Estimated by a model fitted to DFT

1. rhombohedral CaCN2 (01-12)/cubic Ca2Ta2O7 (110) interface: ML-predicted r2SCAN+rVV10 work of separation 0.9 J/m2